Estimated by a model fitted to DFT

Formula; Functional; Remark; Work of separation W_sep [J m-2]
P-6m2 NbN(10-10) on Cmc21 Si2N2O(100); estimated r2SCAN+rVV10; this method failed a lab check: work of separation; 1.3
HoHg (111)/Be (0001); estimated r2SCAN+rVV10; -; 2.31
P-6m2 WN(0001) on Cmcm ZrGe2(001); estimated r2SCAN+rVV10; -; 4.24
Pnma LaInO3(100) on F-43m ZnSe(110); estimated r2SCAN+rVV10; -; 1.13
Fm-3m CoSi2(110) on Fm-3m ScB12(100); estimated r2SCAN+rVV10; -; 3.18
YSb (100)/DyH2 (111); estimated r2SCAN+rVV10; -; 1.23
TiC (100)/LuS (100); estimated r2SCAN+rVV10; -; 1.63
Cr3C2 (001)/SrTiO3 (110); estimated r2SCAN+rVV10; this method failed a lab check: work of separation; 2.14
Ag4SiO4 (111)/KInTe2 (110); estimated r2SCAN+rVV10; -; 0.95
Al5C3N (0001)/RbPrSe2 (0001); estimated r2SCAN+rVV10; -; 0.28
Y2C3 (110)/InAs (110); estimated r2SCAN+rVV10; this method failed a lab check: work of separation; 1.62
NiAl (110)/InGaO3 (11-20); estimated r2SCAN+rVV10; this method failed a lab check: work of separation; 1.77
NbP (103)/HoTl (110); estimated r2SCAN+rVV10; -; 2.3
Ni3S2 (01-12)/BaTe2 (112); estimated r2SCAN+rVV10; this method failed a lab check: work of separation; 1.41
AlAs (110)/BaZrO3 (100); estimated r2SCAN+rVV10; -; 1.15
HoTe (100)/Ca4As2O (001); estimated r2SCAN+rVV10; this method failed a lab check: work of separation; 0.59